# Properties predicted by machine learning for known or invented materials (not first-principles results)

CsBa2NiPH4 in #5; ML-r2SCAN; effective mass of a hole (m*h) 2.1 m₀
SiGe (Ge content 65.625%)/SiGe (Ge content 3.125%) grown on Si(001); ML-HSE06+SOC (remark: this method failed a lab check); VBM of Si0.34375Ge0.65625 relative to Si0.96875Ge0.03125 0.7 eV
TiN(001) on YAlO3(010) (orthorhombic perovskite structure); ML-r2SCAN+rVV10 with HSE06 band edges; Schottky barrier Φn 3.1 eV
Ca5ZnCoTeO10 in #2, V_Co× center, Co-rich chemical potentials; ML-r2SCAN+U; E_f 3.5 eV